Properties predicted by machine learning for known or invented materials (not first-principles results)

ML-r2SCAN+rVV10 with HSE06 band edges run on SrAgP(10-14) on a Zn3P2(100) substrate, lattice match 2 finished: valence offset (film less substrate) = 0.42 eV
ML-r2SCAN+rVV10 with HSE06 band edges run on BaCu4S3(011) on a SrGd2O4(001) substrate (remark: 4f levels left out) finished: valence offset (film less substrate) = 2.31 eV